{"formula": "Cl solute in Pd at 650 K", "xc": "ML-r2SCAN", "GB segregation free energy [eV]": -0.85}
{"formula": "SrAl3Ge2", "sg": "P-3m1", "xc": "ML-r2SCAN", "G [GPa]": 30.4}
{"formula": "InFTe", "sg": "C2/m", "xc": "ML-r2SCAN+rVV10", "effective mass of holes [m_e]": 0.63}
{"formula": "CuZnTi(VO₄)₃", "sg": "No. 161", "case": "Vac_Ti⁰ defect, Ti-rich", "xc": "ML-r2SCAN", "formation energy E_f [eV]": 13.80}
{"formula": "Ca₃SnO (100) [Pm3̄m] on HgF₂ (110) [Fm3̄m], coincidence cell 2", "xc": "ML-r2SCAN+rVV10", "remark": "this method failed a lab check", "W_sep [J m-2]": 3.19}
{"formula": "LaOBr (001) (matlockite type) covered by Ir (111)", "xc": "ML-r2SCAN+rVV10 with HSE06 band edges", "n-type SBH [eV]": 2.14}
{"formula": "MgSi₂B₁₂(101) slab", "sg": "No. 74", "xc": "ML-r2SCAN", "ionization potential [eV]": 4.72}
{"formula": "amorphous Te₄₉S₂₇In₂₄", "xc": "ML-r2SCAN+rVV10", "remark": "a learned potential made the glass", "material density [g cm⁻³]": 5.23}
{"formula": "BiMg2InN4", "sg": "Pmn21", "xc": "ML-HSE06", "estimated band gap E_g [eV]": 1.39}
{"formula": "MgAl₅SiP₇", "sg": "No. 161", "case": "Mn_Al defect, in the growth that favours it most", "xc": "ML-r2SCAN+rVV10 with HSE06 band edges", "remark": "further charges may be stable", "formation energy ΔE_f with the Fermi level at the center of the bandgap [eV]": 0.94}
{"formula": "Tl₄Sn₂Ge₂Se₅S₅", "sg": "No. 15", "xc": "ML-DD-r2SCANH with spin-orbit coupling", "estimated band gap E_g [eV]": 2.28}
{"formula": "amorphous Hf₀.₇₇Zr₀.₁₅Y₀.₀₈O₀.₇₈N₀.₇₈", "xc": "ML-r2SCAN+rVV10", "remark": "a learned potential made the glass", "material density [g cm⁻³]": 9.02}
{"formula": "Ti₂CoBi₆Se₂O₁₉", "sg": "No. 146", "xc": "ML-r2SCAN+U and HSE06", "high-frequency dielectric constant ε_∞": 5.54}
{"formula": "InP/In0.25Ga0.75As0.25P0.75 on GaAs(001)", "xc": "ML-HSE06+SOC", "remark": "this method failed a lab check", "conduction band offset (In₀.₂₅Ga₀.₇₅As₀.₂₅P₀.₇₅ relative to InP) [eV]": 0.33}
{"formula": "Bi (011̄2)/ML ZrSe₂ junction", "xc": "ML-r2SCAN+rVV10", "work of adhesion W_adh for rigid separation [J m-2]": 0.37}
{"formula": "TiGe2 on 4H-SiC(0001)", "xc": "ML-r2SCAN", "interface energy per unit area [J m-2]": 1.65}
{"formula": "AgSc₃₁Se₃₂S₁₆", "sg": "No. 12", "case": "V_Se defect, in the growth that favours it most", "xc": "ML-r2SCAN with HSE06 band edges", "remark": "further charges may be stable", "formation energy ΔE_f with the Fermi level at the center of the bandgap [eV]": 1.23}
{"formula": "TlMnCr2O8·2H2O", "sg": "C2/m", "xc": "ML-r2SCAN", "average electron effective mass [m_e]": 5.6}
{"formula": "Cmcm Fe3Al2Si4(001) on Cmc21 SrBi2Ta2O9(100)", "xc": "ML-r2SCAN+rVV10", "remark": "this method failed a lab check", "W_sep [J m-2]": 2.94}
{"formula": "Bi2S6O21", "sg": "P-1", "case": "Pb on Bi's site", "xc": "ML-DD-RSH-CAM", "remark": "further charges may be stable", "acceptor ionization energy (0/-) [eV]": 2.37}
{"formula": "Ca₄Mo₈N₇O₄", "sg": "No. 186", "case": "single N ↔ O site swap, charge: 0", "xc": "ML-r2SCAN", "formation energy of a close antisite pair [eV]": 0.14}
{"formula": "YPd2B2", "sg": "I4/mmm", "xc": "ML-r2SCAN", "formation enthalpy [eV per atom]": -0.56}
{"formula": "niobium monoselenide", "sg": "No. 62", "xc": "ML-r2SCAN", "remark": "without LO-TO splitting", "top zone-centre optical mode [cm⁻¹]": 264}
{"formula": "K₃Bi₃PuS₈(0001) slab", "sg": "No. 166", "xc": "ML-r2SCAN+rVV10", "ionization potential [eV]": 2.87}